Predictions of a model fitted to DFT for real and hypothetical materials

[ML-r²SCAN+rVV10] amorphous As74Sn15W11 oxide (remark: a learned potential made the glass): avg. bond length = 1.858 angstrom